# Estimates from a network trained on simulations for known or invented materials

ML-r²SCAN with HSE06 band edges run on cubic ordered Ga0.875Al0.125Sb in F-43m, No. 216, Ga-on-Al antisite defect, Δμ at the growth limit of lowest defect ΔHf (remark: further charges may be stable) finished: formation energy in the 0 charge state with the Fermi level at the valence band maximum = 0.0 eV
ML-r²SCAN with HSE06 band edges run on cubic Ca1 O1 in Fm-3m, No. 225, Y-on-Ca substitution, Δμ at the growth limit of lowest defect ΔHf (remark: further charges may be stable) finished: formation energy in the 0 charge state with the Fermi level at the valence band maximum = 1.0 eV
ML-r²SCAN+rVV10 with HSE06 band edges run on tetragonal Ag2 Be1 S4 Sn1 in I-4, No. 82, Li-on-Be substitution, Δμ at the growth limit of lowest defect ΔHf (remark: further charges may be stable) finished: formation energy in the 0 charge state with the Fermi level at the valence band maximum = 1.1 eV
ML-r²SCAN with HSE06 band edges run on monoclinic Ir1 P1 Sb1 in P21/c, No. 14, Si-on-P substitution, Δμ at the growth limit of lowest defect ΔHf (remark: further charges may be stable) finished: formation energy in the 0 charge state with the Fermi level at the valence band maximum = 1.0 eV
ML-r²SCAN+rVV10 with HSE06 band edges run on orthorhombic B2 Ba1 Se4 in Cccm, No. 66, Cl-on-Se substitution, Δμ at the growth limit of lowest defect ΔHf (remark: further charges may be stable) finished: formation energy in the 0 charge state with the Fermi level at the valence band maximum = 2.3 eV
ML-r²SCAN with HSE06 band edges run on tetragonal Li8 N2 Se1 in I41md, No. 109, O-on-N substitution, Δμ at the growth limit of lowest defect ΔHf (remark: further charges may be stable) finished: formation energy in the 0 charge state with the Fermi level at the valence band maximum = 1.6 eV
ML-r²SCAN with HSE06 band edges run on orthorhombic Ag1 Ca1 Sb1 in Pnma, No. 62, Ge-on-Sb substitution, Δμ at the growth limit of lowest defect ΔHf (remark: further charges may be stable) finished: formation energy in the 0 charge state with the Fermi level at the valence band maximum = 0.3 eV
ML-r²SCAN with HSE06 band edges run on N in Fd-3m, interstitial Cu, in the growth that favours it most (remark: further charges may be stable) finished: formation energy in the 0 charge state with the Fermi level at the valence band maximum = 5.9 eV
ML-r²SCAN+rVV10 with HSE06 band edges run on monoclinic Cu3 S6 Sc2 Y1 in P2/m, No. 10, U-on-Cu substitution, Δμ at the growth limit of lowest defect ΔHf (remark: further charges may be stable) finished: formation energy in the 0 charge state with the Fermi level at the valence band maximum = 3.4 eV
ML-r²SCAN+rVV10 with HSE06 band edges run on tetragonal Ag1 P2 Sc3 Se2 in P-4m2, No. 115, vacancy on the Ag sublattice, Δμ at the growth limit of lowest defect ΔHf (remark: further charges may be stable) finished: formation energy in the 0 charge state with the Fermi level at the valence band maximum = 0.6 eV
ML-r²SCAN+rVV10 with HSE06 band edges run on monoclinic Cs1 S3 Te1 in P21/c, No. 14, vacancy on the Cs sublattice, Δμ at the growth limit of lowest defect ΔHf (remark: further charges may be stable) finished: formation energy in the 0 charge state with the Fermi level at the valence band maximum = 0.9 eV
ML-r²SCAN with HSE06 band edges run on Ge(MoO3)2 in P21/c, Re on Mo's site, in the growth that favours it most (remark: further charges may be stable) finished: formation energy in the 0 charge state with the Fermi level at the valence band maximum = 0.9 eV
ML-r²SCAN with HSE06 band edges run on SrZn7O8 in Cm, F on O's site, in the growth that favours it most (remark: further charges may be stable) finished: formation energy in the 0 charge state with the Fermi level at the valence band maximum = 0.8 eV
ML-r²SCAN with HSE06 band edges run on cubic Be4 O3 S1 in P-43m, No. 215, S-on-Be antisite defect, Δμ at the growth limit of lowest defect ΔHf (remark: further charges may be stable) finished: formation energy in the 0 charge state with the Fermi level at the valence band maximum = 5.0 eV
ML-r²SCAN with HSE06 band edges run on monoclinic O5 Te2 Zn1 in P21/c, No. 14, N-on-O substitution, Δμ at the growth limit of lowest defect ΔHf (remark: further charges may be stable) finished: formation energy in the 0 charge state with the Fermi level at the valence band maximum = 3.9 eV
ML-r²SCAN with HSE06 band edges run on monoclinic ordered Sc0.125Ga0.875N in Cm, No. 8, Al-on-Sc substitution, Δμ at the growth limit of lowest defect ΔHf (remark: further charges may be stable) finished: formation energy in the 0 charge state with the Fermi level at the valence band maximum = -0.1 eV